Neural-network predictions for possibly hypothetical materials (not simulated directly).

When Cr6LuYO18 (No. 52) is calculated with ML-r²SCAN+U, the hole mass is 18 mₑ.
When Li3Y3Ge4Bi2 (No. 143) is calculated with ML-r²SCAN, the plasma energy ħω_p (r2SCAN) is 1.5 eV.
When Bi2Sb3As3O12 (No. 7) is calculated with ML-r²SCAN, the low-frequency dielectric constant is 13.
When the junction between In0.75Ga0.25As0.4375P0.5625 and AlAs, coherently strained to (001)-oriented GaAs is calculated with ML-HSE06 + SOC (remark: this method failed a lab check), the barrier height for holes going from the first layer to the second layer is 0.5 eV.
When Na2Rb (No. 227) is calculated with ML-r²SCAN, the heat of formation is 0.0 eV per atom.
We ran ML-r²SCAN on a neutral nitrogen-site vacancy (V_N) in Ga2MgGeN4 (No. 31) (N-rich) and found that its E_form is 3.8 eV.
We ran ML-r²SCAN on LaNi2C3 (Cmcm) and found that its predicted VBM–CBM gap is 0.0 eV.
When Hf8SiRh3 (Pmc21) is calculated with ML-r²SCAN, the electrical resistivity at 300 K is 156 micro-ohm cm.
When Pd3Sn(100)/AgAlO2(10-10) is calculated with ML-r²SCAN+rVV10 with HSE06 band edges (remark: this method failed a lab check), the n-SBH is 1.0 eV.
We ran ML-HSE06 on ZrHf4Pb5O15 (No. 160) and found that its ε_inf is 5.1.
We ran ML-r²SCAN, with HSE06's ε∞ on W4VSm3Na2O20 (No. 82) and found that its low-frequency dielectric constant is 12.
When BaRhO3 (P63/mmc) is calculated with ML-r²SCAN, the plasma energy is 1.6 eV.